Machine-learning estimates, not calculations

Pbam Ru5Si3(100) on Fm-3m NaCl(100) by surrogate r²SCAN+rVV10 (remark: this method failed a lab check: work of separation) => work of separation W_sep 0.6 J/m^2
film of hexagonal Zr2InN(10-10) on orthorhombic tungsten diphosphide (010) by surrogate r²SCAN+rVV10 => work of separation W_sep 1.9 J/m^2
P6/mmm MgB2(10-10) on P21/m MoTe2(001) by surrogate r²SCAN+rVV10 => work of separation W_sep 1.3 J/m^2
P42/mnm TiO2(100) on P4/nmm LaSF(001) by surrogate r²SCAN+rVV10 => work of separation W_sep 0.4 J/m^2
P4/mbm Hf3Si2(110) on Cmcm TaB(111) by surrogate r²SCAN+rVV10 => work of separation W_sep 4.5 J/m^2
P-62m Pd2Si(10-10) on Fm-3m Pd(111) by surrogate r²SCAN+rVV10 => work of separation W_sep 3.7 J/m^2
film of cubic palladium(110) on tetragonal Zr5Te4(110) by surrogate r²SCAN+rVV10 => work of separation W_sep 2.8 J/m^2
P-4m2 Si3Ge(112) [diamond structure (110)] on Pm-3m PbTiO3(110) by surrogate r²SCAN+rVV10 => work of separation W_sep 2.2 J/m^2
Ta-terminated tantalum diboride (0001) (aluminium diboride type) covered by thallium(0001) by surrogate r²SCAN+rVV10 (remark: this method has passed no lab check, and failed one on pairs that react) => work of separation W_sep 2.2 J/m^2
film of cubic BaNbO3(100) on cubic BaMoO3(110) by surrogate r²SCAN+rVV10 => work of separation W_sep 1.7 J/m^2
Pmmn Ag3Sn(001) on Fm-3m TiC(100) by surrogate r²SCAN+rVV10 => work of separation W_sep 1.6 J/m^2
film of hexagonal silicon nitride (0001) on trigonal zirconium disulfide (0001) by surrogate r²SCAN+rVV10 => work of separation W_sep 0.4 J/m^2
film of cubic gold(100) on cubic iridium(110) by surrogate r²SCAN+rVV10 => work of separation W_sep 3.5 J/m^2
film of rhombohedral barium hexafluorogermanate (11-20) on tin selenide (111) (Cmcm) by surrogate r²SCAN+rVV10 => work of separation W_sep 0.2 J/m^2
film of rhombohedral antimony triiodide (01-12) on tetragonal barium triselenide (100) by surrogate r²SCAN+rVV10 => work of separation W_sep 0.5 J/m^2
film of cubic yttrium phosphide (100) on hexagonal Al5C3N(0001) by surrogate r²SCAN+rVV10 (remark: this method failed a lab check: work of separation) => work of separation W_sep 0.8 J/m^2
film of cubic SrHg(110) on orthorhombic YGe(010) by surrogate r²SCAN+rVV10 => work of separation W_sep 1.4 J/m^2
Cmcm ZrSi(010) on P4/mmm CoPt(001) by surrogate r²SCAN+rVV10 => work of separation W_sep 5.5 J/m^2
Pm-3m Ni3Si(110) on Fd-3m Ti2C(110) by surrogate r²SCAN+rVV10 => work of separation W_sep 5.2 J/m^2
film of tetragonal TaNi2(001) on orthorhombic silver thiophosphate (010) by surrogate r²SCAN+rVV10 (remark: this method failed a lab check: work of separation) => work of separation W_sep 2.5 J/m^2
Tl(0001) on WO3(010) (monoclinic tungsten trioxide structure) by surrogate r²SCAN+rVV10 (remark: this method failed a lab check: a work of adhesion's change between two substrates) => work of separation W_sep 0.6 J/m^2
film of tungsten(100) (Im-3m) on cubic NdMg2(100) by surrogate r²SCAN+rVV10 => work of separation W_sep 3.5 J/m^2
film of rhombohedral PdCoO2(01-15) on tetragonal titanium aluminide (101) by surrogate r²SCAN+rVV10 => work of separation W_sep 4.1 J/m^2
film of cubic thorium monotelluride (110) on tetragonal PdHg(110) by surrogate r²SCAN+rVV10 => work of separation W_sep 1.9 J/m^2
P63/mcm Hf5Si3(10-10) on Fm-3m Rb2Se(110) by surrogate r²SCAN+rVV10 (remark: this method failed a lab check: work of separation) => work of separation W_sep 1.1 J/m^2
film of tetragonal dimolybdenum nitride (101) on hexagonal ruthenium(10-10) by surrogate r²SCAN+rVV10 => work of separation W_sep 5.6 J/m^2
film of tetragonal Nb3B2(100) on orthorhombic Nb5B6(010) by surrogate r²SCAN+rVV10 => work of separation W_sep 5.6 J/m^2
film of cubic sodium selenide (111) on rhombohedral KHoS2(0001) by surrogate r²SCAN+rVV10 => work of separation W_sep 0.5 J/m^2
film of cubic palladium(100) on monoclinic molybdenum dioxide (010) by surrogate r²SCAN+rVV10 => work of separation W_sep 1.6 J/m^2
film of rhombohedral RbDyS2(0001) on cubic hafnium oxide (111) by surrogate r²SCAN+rVV10 => work of separation W_sep 0.2 J/m^2
film of cubic neodymium antimonide (100) on tetragonal ruthenium dioxide (101) by surrogate r²SCAN+rVV10 => work of separation W_sep 2.1 J/m^2
film of cubic ZrW2(100) on cubic strontium oxide (100) by surrogate r²SCAN+rVV10 (remark: this method failed a lab check: work of separation) => work of separation W_sep 1.7 J/m^2